Estimates, from a fitted model

Each compound, then its ML-estimated band gap [eV]
BaGd2Ge2O6 = 3.1
Mg0.95Sc0.05MoN2 = 1.7
SrLaAgS3 = 2.7
ErRb(WO4)2 = 4.2
Cs3Li2Cu3Cl11 = 2.2
Ca4InBi3O10 = 3.2
Rb2MnSn3S8 = 2.1
CaFe4NiO8 = 1.8
As2Pb0.4Ba0.6O6 = 3.9
HoMn3H3O6 = 3.3
monoclinic RbSb0.5P1.5 [C2/m, #12] = 1.6
Y2MgBa0.2Mn0.8O6 = 2.4
Sc2C3N6 = 3.9
CsCu2Te0.9Se0.1S6 = 1.8
GdV2BiTe8 = 0.13
Cs4BiAs2.97Sb0.03Se7 = 1.1
Cs2CuCl1.75Br2.25 = 1.9
Cs2LiYF4.5Cl1.5 = 8.9
MnPd3S4 = 1.0
triclinic H11C8BrNF2 [P-1, #2] = 4.3
tetragonal LiGa2AgS4 [I-42d, #122] = 3.1
Mn10NiC4N10 = 2.0
Al2Cu2S5 = 2.2
MgGaSP = 2.9
BaNa4(LaO3)2 = 4.4
InAs0.95Sb0.05 = 0.36
Li3.67Al1.33TeO6 = 4.7
Ba3Bi2TeO8.7S0.3 = 2.7
SnIn6Te10 = 0.9
trigonal CdSiTeSe6 [P312, #149] = 1.6
C4H19Cs19Hg7As4S19 = 2.4
Na2Sm2In2S2O5 = 3.4